Estimated by a model fitted to DFT

A complex of one Li atom in place of a host Hf atom and an extra Ni atom between lattice sites at nearest-neighbour separation in monoclinic HfO2 was studied in ML-predicted HSE06 (remark: shallow levels aren't counted), where its energy of the +2/+1 transition above the valence band top equals 0.93 eV.
Within ML-estimated HSE06, C on O's site next to Ni on La's site in hexagonal La2O3 [P-3m1] (remark: shallow levels aren't counted) is found to have a position of the -2/-3 level above the VBM of 3.87 eV.
Within ML-estimated HSE06, one Fe atom in an interstitial position in the first coordination shell of an interstitial H atom in zinc-blende GaAs (remark: shallow levels aren't counted) is found to have a ε(0/-1) − E_V of 1.28 eV.
Nitrogen replacing an oxygen atom beside substitutional carbon on the oxygen sublattice in bixbyite Y2O3 was studied in ML-HSE06 (remark: shallow levels aren't counted), where its thermodynamic charge transition level (0/-1) from the valence band equals 3.99 eV.
Within ML-estimated HSE06, phosphorus on the carbon site next to palladium replacing a silicon atom in 4H-SiC [P63mc] (remark: shallow levels aren't counted) is found to have a thermodynamic charge transition level (0/-1) from the valence band of 1.87 eV.
Within surrogate HSE06, the P_In-Sc_In pair in bixbyite In2O3 (remark: shallow levels aren't counted) is found to have a thermodynamic +2/0 level above the valence band of 2.57 eV.
Tungsten substituting for zirconium next to zinc replacing a zirconium atom in HfZrO4 [Pc] (an ordered alloy) was studied in ML-estimated HSE06 (remark: shallow levels aren't counted), where its energy of the +2/+1 transition above the valence band top equals 0.77 eV.
A complex of a vacancy on the zirconium site and the zirconium vacancy in baddeleyite (ZrO2) was studied in ML-predicted HSE06 (remark: shallow levels aren't counted), where its energy of the 0/-1 transition above the valence band top equals 1.71 eV.
A nearest-neighbor pair of substitutional Sn on the Si sublattice and P on the O site in alpha-quartz SiO2 [P3221] was studied in ML-estimated HSE06 (remark: shallow levels aren't counted), where its transition level for +3/+2 relative to the VBM equals 1.3 eV.
Within estimated HSE06, In in place of one C atom paired with a F_i interstitial in diamond (C) (remark: shallow levels aren't counted) is found to have a 0/-1 charge-state transition energy above the VBM of 1.94 eV.
Within ML-predicted HSE06, P on O's site next to interstitial H in alpha-Al2O3 [R-3c] (remark: shallow levels aren't counted) is found to have an energy of the +6/+4 transition above the valence band top of 0.38 eV.
Within estimated HSE06, the first-neighbour pair formed by F occupying one O site and Ca at a site normally held by Sn in tetragonal rutile SnO2 (remark: shallow levels aren't counted) is found to have a E(+1/0) − E_VBM of 0.58 eV.
Within ML-predicted HSE06, the nearest-neighbour configuration of the P-on-O substitution and one Lu atom in place of a host Ge atom in rutile GeO2 (remark: shallow levels aren't counted) is found to have a E(-1/-2) − E_VBM of 2.82 eV.
Chlorine replacing a sulfur atom next to interstitial lithium in bulk 2H-MoS2 was studied in surrogate HSE06 (remark: shallow levels aren't counted), where its transition level above valence band (+1/0) equals 1.3 eV.
Within estimated HSE06, the Mo_Zr-Re_Zr complex in ZrSiO4 [I41/amd] (remark: shallow levels aren't counted) is found to have an energy of the +3/+2 transition above the valence band top of 2.52 eV.
Cu on Si's site next to Zn on Si's site in diamond cubic Si was studied in ML-estimated HSE06 (remark: shallow levels aren't counted), where its E(-1/-2) − E_VBM equals 0.98 eV.
A nearest-neighbor pair of Sc replacing an In atom and an Al_In substitution in InGaZnO4 [P2/m] (an ordered alloy) was studied in ML-predicted HSE06 (remark: shallow levels aren't counted), where its position of the +1/0 level above the VBM equals 0.16 eV.
Within ML-estimated HSE06, C substituting for Ge with Sb at a site normally held by Ge as its nearest neighbour in diamond-cubic Ge [Fd-3m] (remark: shallow levels aren't counted) is found to have a transition level above valence band (0/-1) of 0.67 eV.
Within estimated HSE06, the 1NN complex of Ta at a site normally held by Al with substitutional Sr on the La site in rhombohedral LaAlO3 (remark: shallow levels aren't counted) is found to have a thermodynamic 0/-1 level above the valence band of 5 eV.
Within estimated HSE06, a single Ba atom replacing Ga next to one N atom in place of a host Ga atom in hexagonal GaN (remark: shallow levels aren't counted) is found to have a ε(0/-1) referenced to the valence band edge of 2.17 eV.
Within ML-HSE06, Al on Ga's site next to Ta on Ga's site in β-Ga2O3 (remark: shallow levels aren't counted) is found to have a thermodynamic charge transition level (+2/+1) from the valence band of 3.33 eV.
A single P vacancy and the Cu_i defect side by side in 3C-GaP was studied in ML-HSE06 (remark: shallow levels aren't counted), where its ε(-1/-2) referenced to the valence band edge equals 1.78 eV.
An extra, interstitial lithium atom beside a fluorine interstitial in anatase TiO2 was studied in ML-HSE06 (remark: shallow levels aren't counted), where its +1/0 ionization level above the VBM equals 1.01 eV.
Within ML-predicted HSE06, Ga on the P sublattice immediately neighbouring a single Al atom replacing In in cubic InP [F-43m] (remark: shallow levels aren't counted) is found to have a ε(0/-1) referenced to the valence band edge of 0.89 eV.